Crystal & Space group & Method & Ionization energy [eV] \\
\hline
AlBe$_{2}$Ge$_{2}$N$_{5}$(110) & C222$_{1}$, no. 20 & ML-r²SCAN & 6.16 \\